Estimates, from a fitted model

# ML-estimated Debye temperature [kelvins]; ML-estimated thermal conductivity [W m⁻¹ K⁻¹]; ML-estimated formation enthalpy [eV/atom]; ML-estimated volume per atom [Å³]
LaSnAsNi2, 293, 16, -0.78, 18.45
CeGdSSeO, 266, 1.7, -2.92, 21.7
YbGa8Rh2, 277, 18, -0.53, 16.90
NbCr2Si2, 571, 7.0, -0.46, 13.43
Bi1.728Eu0.192Ru2O6.88, 382, 2.6, -1.33, 12.26
CaIrAs (I41md), 244, 5.7, -0.81, 20.4
TmGeF, 279, 13, -2.36, 17.26
Cu(NiSe)2, 257, 12, -0.30, 15.64